Estimates from a network trained on simulations for known or invented materials.

compound, space group, functional, result
LiCe2Os3, C2/m, ML-r2SCAN, imaginary part of the dielectric constant due to interband transitions at 0.75 eV 54
Ba2 Pd2 Pt1, "Immm, No. 71", ML-r2SCAN, reflectivity (650 nm) 43.5 %
CoSbO4, P-421m, ML-r2SCAN+U, energetic preference for ferromagnetism over the lowest-lying alternative ordering -66 meV per magnetic atom
Ag1 F6 Ge1 K1, "Pnma, No. 62", ML-r2SCAN shifted to the HSE06 gap, refractive index at 589 nm 1.46
Mg4 Nb2 O9, "P-3c1, No. 165", ML-r2SCAN, gap to the next-higher conduction band 0.05 eV
Ge2 Ni1 Ru2, "I4/mmm, No. 139", ML-r2SCAN, elastic modulus c11 341 GPa
K2 Na1 O4 P1, "Cmc21, No. 36", ML-r2SCAN, θ_D (from mean phonon frequency) 711 K
Al4 La4 Si1 Sn3, "P-6m2, No. 187", ML-revTPSS, total magnetic moment per atom 0.000 μB per atom
La2 Mn1 Pd4 Si3, "P-4m2, No. 115", ML-r2SCAN, inverse volume compressibility 121 GPa
NiC2NH2Br, "P-1, No. 2", ML-r2SCAN+rVV10, vibrational Helmholtz free energy at 200 K 149.0 meV/atom
Al1 Mg6 Zn5, "P2/m, No. 10", ML-r2SCAN, imaginary part of the dielectric constant due to interband transitions at 1 eV 38.6
Hf1 O8 Te2, "P213, No. 198", ML-r2SCAN, maximum IR mode intensity 2529 km/mol